| Formula | Symmetry | Case | Functional | Remark | Result |
|---|---|---|---|---|---|
| CdAlSbSe | R3m, rhombohedral | Cd monovacancy, at the chemical potential limit most favorable to the defect | ML-r2SCAN+rVV10 with HSE06 band edges | further charges may be stable | formation energy for E_F in the middle of the band gap 1.55 eV |
| RbK3Br4 | Cmmm, orthorhombic | - | ML-r2SCAN and r2SCAN+rVV10 | - | high-frequency dielectric constant 2.48 |
| LaSF | P4/nmm | Mn on La's site | ML-r2SCAN with HSE06 band edges | further charges may be stable | (+/0) defect level above the top of the valence band 0.59 eV |
| BaWO4 (barium tungstate) | I41/amd, tetragonal | (100) slab, from the bulk band edges | ML-DFT (r2SCAN) | - | IP 7.63 eV |
| ZnCdSeS | R3 | - | ML-r2SCAN+U and HSE06 | - | ε(0) 9.0 |
| BaCaGaF7 | P21/c, monoclinic | (111) slab | ML-DFT (r2SCAN) | - | IP 8.45 eV |
| RbAg2CeBr6 | R3, rhombohedral | - | ML-r2SCAN+U | - | estimated VBM–CBM gap 1.91 eV |
| Sn (tin) | I41/amd, tetragonal | dilute Sc impurity | ML-DFT (r2SCAN) | - | dissolution energy from the elemental solute -0.62 eV |
| Mg3ZnSe3S | R3m, rhombohedral | - | ML-r2SCAN+rVV10 | - | ΔH_f -1.34 eV per atom |
| non-crystalline Si–Y–O (27.3 at.% Si, 7.3 at.% Y and 65.5 at.% O) | - | - | ML-DFT (r2SCAN) | a learned potential made the glass | static dielectric constant 6.15 |
| non-crystalline Zn–Hf–Ga–O (23.4 at.% Zn, 10.6 at.% Hf, 8.5 at.% Ga and 57.4 at.% O) | - | - | ML-DFT (r2SCAN) | a learned potential made the glass | static dielectric constant 14.6 |
| ScAuSi | P213 | - | ML-DFT (r2SCAN) | - | resistivity ρ at 300 K 69 micro-ohm cm |